Surrogate-model predictions

ML-predicted HSE06 predicts that a complex of Ta replacing Hf and Be replacing Hf in ferroelectric orthorhombic HfO₂ (remark: shallow levels aren't counted) has an ε(+1/+2) − E_v of 0.74 eV.
ML-predicted HSE06 predicts that P on O's site next to Y on Al's site in alpha-Al2O3 in R-3c has an association energy (neutral defects, energy released on pairing) of 0.22 eV.